These calculated values have been blurred a little, so none is exact

Migration of the W interstitial in monoclinic zirconia (2+ charge state) was studied in approximate r2SCAN meta-GGA, where its migration energy along [1 0 1] equals 3.47 eV.

A pair made of an Y-for-Zr substitution and a La-for-Zr substitution in HZO (Pc, #7) (alloy in an ordered configuration) was studied in approximate HSE06 hybrid DFT, where its complex binding energy for La_Zr⁰ + Y_Zr⁰ -> (La_Zr-Y_Zr)⁰ (positive means attraction) equals 0.31 eV.

Within approximate HSE06 hybrid DFT, a vacant N site in c-boron nitride (remark: v_N can rearrange into a lower defect) is found to have a (−/0) charge transition level above the VBM of 4.61 eV.

A pair made of the O self-interstitial and a Zr-for-Hf substitution in monoclinic hafnium oxide was studied in approximate HSE06 hybrid DFT, where its complex binding energy for Zr_Hf⁰ + Oᵢ⁰ -> (Zr_Hf-Oᵢ)⁰ (positive means attraction) equals 0.14 eV.

A pair made of a Zn-for-Al substitution and a S-for-N substitution in aluminum nitride was studied in approximate HSE06 hybrid DFT (remark: at or just beyond a band edge in HSE06), where its (−/0) charge transition level below the CBM equals -0.12 eV.

A pair made of a vacant Si site and a B-for-Si substitution in β-silicon carbide was studied in approximate HSE06 hybrid DFT (remark: B_Si–v_Si(0) can rearrange into a lower defect; B_Si–v_Si can rearrange into a lower defect; v_Si can rearrange into a lower defect), where its complex binding energy for B_Si⁰ + Va_Si⁰ -> (B_Si-Va_Si)⁰ (positive means attraction) equals 0.96 eV.

Within approximate HSE06 hybrid DFT, migration of the Na interstitial in tetragonal strontium titanate (1+ charge state) is found to have a three-dimensional migration energy of 0.91 eV.

A pair made of a Ge-for-Y substitution and a Ca-for-Y substitution in bixbyite yttrium oxide was studied in approximate HSE06 hybrid DFT, where its complex binding energy for Ca_Y⁻ + Ge_Y⁻ -> (Ca_Y-Ge_Y)²⁻ (positive means attraction) equals -0.01 eV.

Within approximate HSE06 hybrid DFT, a pair made of a Zn-for-Ga substitution and a Sn-for-Ga substitution in gallium nitride is found to have a complex binding energy for Sn_Ga⁺ + Zn_Ga⁻ -> (Sn_Ga-Zn_Ga)⁰ (positive means attraction) of -0.04 eV.

A pair made of a vacant Ga site and a Hf-for-In substitution in IGZO (P2/m, #10) (alloy in an ordered configuration) was studied in approximate HSE06 hybrid DFT (remark: Hf_In–v_Ga can rearrange into a lower defect), where its (2−/−) charge transition level above the VBM equals 1.29 eV.

Within approximate HSE06 hybrid DFT, an oxygen–hafnium divacancy in hafnon (hafnium silicate) (remark: the host may rearrange around v_Hf–v_O(+2)) is found to have a (0/2+) charge transition level above the VBM of 1.38 eV.

A pair made of an O-for-As substitution and a C-for-As substitution in aluminum arsenide was studied in approximate HSE06 hybrid DFT, where its (2−/0) charge transition level above the VBM equals 2.02 eV.

Within approximate HSE06 hybrid DFT, vanadium migration by the interstitial mechanism in MoS2 (P63/mmc) (bulk 2H, charge +2, unpaired electrons: 3) (remark: r2SCAN's barrier changed by -0.14 eV from the smaller supercell to the larger, so it may not be converged in the cell's size) is found to have an E_mig within the (0 0 1) plane of 0.89 eV.

Within approximate HSE06 hybrid DFT, a pair made of C at an interstitial site and substitutional B in silicon is found to have a (−/0) charge transition level above the VBM of 1.19 eV.

Within approximate r2SCAN meta-GGA, In migration by the interstitial mechanism in Ga2O3 (C2/m) (β-phase, charge +3) (remark: In r2SCAN a form with the displaced host atom further from the guest, or the host further rearranged, lies up to 0.2 eV below the lowest compact form) is found to have a migration energy along [0 1 0] of 1.08 eV.

Within approximate HSE06 hybrid DFT, As on Ge's site next to N on O's site in rutile GeO2 (P42/mnm) (remark: As_Ge–N_O(+4) has rearranged away from the named sites; As_Ge–N_O(+4) may not be converged) is found to have a (+/4+) charge transition level above the VBM of -0.29 eV.